Machine-learning estimates, not calculations

Q: What does estimated HSE06 give for an extra F atom between lattice sites and Sr on the Hf sublattice side by side in polar orthorhombic HfO2 [Pca21] (remark: shallow levels aren't counted)?
A: The 0/-1 level, VBM-referenced is 0.93 eV.

Q: What does surrogate HSE06 give for Sn on Al's site next to a vacancy of O in α-Al2O3 (remark: shallow levels aren't counted)?
A: The (-1/-2) level measured from the valence band maximum is 7.33 eV.

Task: estimate the surrogate HSE06 result for As on Si's site next to Sr on Si's site in α-quartz SiO2 [P3221] (remark: shallow levels aren't counted).
Answer: +1/0 charge-state transition energy above the VBM 1.67 eV

Q: What does estimated HSE06 give for a lithium atom at an interstitial site beside hafnium replacing an aluminum atom in wurtzite AlN (remark: shallow levels aren't counted)?
A: The transition level above valence band (0/-1) is 5.23 eV.

Task: estimate the ML-estimated HSE06 result for the nearest-neighbour pair of Ga on the S sublattice and one P atom in place of a host S atom in 2H-MoS2 [P63/mmc] (remark: shallow levels aren't counted).
Answer: (0/-1) level measured from the valence band maximum 0.82 eV

Q: What does estimated HSE06 give for C occupying one O site next to a single K atom replacing La in rhombohedral perovskite LaAlO3 (remark: shallow levels aren't counted)?
A: The -3/-4 ionization level above the VBM is 3.92 eV.

Q: What does surrogate HSE06 give for S on C's site next to Sb on Si's site in 4H-SiC (remark: shallow levels aren't counted)?
A: The ε(+3/+2) − E_V is 1.51 eV.

Q: What does ML-HSE06 give for K at a W site beside a C atom occupying a S site in bulk 2H-WS2 (remark: shallow levels aren't counted)?
A: The 0/-1 thermodynamic level (from VBM) is 0.56 eV.

Q: What does estimated HSE06 give for Ba on Zr's site next to W on Zr's site in monoclinic ZrO2 (remark: shallow levels aren't counted)?
A: The transition level above valence band (+3/+2) is 0.27 eV.

Task: estimate the ML-HSE06 result for substitutional arsenic on the nitrogen sublattice next to interstitial oxygen in α-GaN (remark: shallow levels aren't counted).
Answer: energy of the 0/-2 transition above the valence band top 2.55 eV